ML-r2SCAN+rVV10 gives a-Si0.83Ti0.09Pb0.08Ox (remark: a learned potential made the glass) a Young's modulus of 58 GPa.
ML-r2SCAN+rVV10 gives amorphous Sb52B24K21Li3 oxide (remark: a learned potential made the glass) a Young's modulus of 43 GPa.
ML-r2SCAN+rVV10 predicts that amorphous Sb91Ni9 oxynitride with 51% N (remark: a learned potential made the glass) has a Young's modulus of 57 GPa.
ML-r2SCAN+rVV10 predicts that a-Ta0.49Bi0.23Ti0.18Sc0.1O2.08 (remark: a learned potential made the glass) has a Young's modulus of 87 GPa.
ML-r2SCAN+rVV10 gives a-Ta0.79Zr0.21Ox (remark: a learned potential made the glass) a Young's modulus of 98 GPa.
ML-r2SCAN+rVV10 predicts that a-Zn0.45S0.34Ga0.21 (remark: a learned potential made the glass) has a Young's modulus of 64 GPa.
ML-r2SCAN+rVV10 gives a-Ga0.41Si0.28In0.24Zr0.07O1.68 (remark: a learned potential made the glass) a Young's modulus of 96 GPa.
ML-r2SCAN+rVV10 gives a-Si0.44Sn0.43S0.13 (remark: a learned potential made the glass) a Young's modulus of 64 GPa.
ML-r2SCAN+rVV10 gives a-Zr0.45Si0.33W0.22O2.22 (remark: a learned potential made the glass) a Young's modulus of 70 GPa.
ML-r2SCAN+rVV10 predicts that a-Co0.56O0.33Si0.11 (2.378 g/cc) (remark: a learned potential made the glass) has a Young's modulus of 143 GPa.
ML-r2SCAN+rVV10 predicts that amorphous silicon boron titanium aluminum oxynitride (Si0.46B0.33Ti0.14Al0.07O1.354N0.297) (remark: a learned potential made the glass) has a Young's modulus of 76 GPa.
ML-r2SCAN gives Co0.6Si0.21Fe0.19 metallic glass (remark: a learned potential made the glass; the modulus is about 15% above a fully relaxed glass's) a Young's modulus of 172 GPa.